Machine-learning estimates, not calculations

1. Fm-3m TbAs(100) on P4/mbm Mo3B2(100): ML-estimated r2SCAN+rVV10 interfacial work of separation 2.52 J m⁻²
2. Ca2Ta2O7 (100) (Fd-3m)/Ag2BaSnSe4 (001) (I222) interface: ML-estimated r2SCAN+rVV10 interfacial work of separation 1.12 J m⁻²
3. Fm-3m Ag(111) on Im-3m Na(100): ML-estimated r2SCAN+rVV10 interfacial work of separation 1.03 J m⁻²
4. Ir3Si4 (100) (Pnma)/TlCl (110) (Pm-3m) interface: ML-estimated r2SCAN+rVV10 (remark: this method failed a lab check: work of separation) interfacial work of separation 0.83 J m⁻²
5. ZrTe (10-11) (P-6m2)/YSi2 (101) (I4_1/amd) interface: ML-estimated r2SCAN+rVV10 interfacial work of separation 1.94 J m⁻²
6. Sr2Si (100) (Pnma)/SiO2 (001) (P4_12_12) interface: ML-estimated r2SCAN+rVV10 interfacial work of separation 3.1 J m⁻²
7. Co (0001) (P6_3/mmc)/Sr (10-11) (P6_3/mmc) interface: ML-estimated r2SCAN+rVV10 interfacial work of separation 2.23 J m⁻²
8. P2/c ScNbO4(110) on P42/m PdS(101): ML-estimated r2SCAN+rVV10 interfacial work of separation 0.91 J m⁻²
9. I4/mmm Cs2HgO2(001) on Fm-3m BaS(100): ML-estimated r2SCAN+rVV10 interfacial work of separation 0.69 J m⁻²
10. I41md NbAs(103) on Pnnm PtGe2(010): ML-estimated r2SCAN+rVV10 interfacial work of separation 1.67 J m⁻²
11. P4/nmm PrOI(001) on P4/mmm Ca3BN3(110): ML-estimated r2SCAN+rVV10 interfacial work of separation 0.29 J m⁻²
12. WC (11-20) (P-6m2)/Ba3SiO5 (110) (I4/mcm) interface: ML-estimated r2SCAN+rVV10 (remark: this method failed a lab check: work of separation) interfacial work of separation 1.98 J m⁻²
13. LaH2 (110) (Fm-3m)/ScF3 (110) (Pm-3m) interface: ML-estimated r2SCAN+rVV10 (remark: this method failed a lab check: work of separation) interfacial work of separation 0.9 J m⁻²
14. SrTl (111) (Pm-3m)/Pt3Si (11-1) (C2/m) interface: ML-estimated r2SCAN+rVV10 interfacial work of separation 2.56 J m⁻²
15. Ta2Si (211) (I4/mcm)/Li (110) (Im-3m) interface: ML-estimated r2SCAN+rVV10 interfacial work of separation 2.14 J m⁻²
16. PdTe (10-11) (P6_3/mmc)/MoP (10-11) (P-6m2) interface: ML-estimated r2SCAN+rVV10 interfacial work of separation 2.24 J m⁻²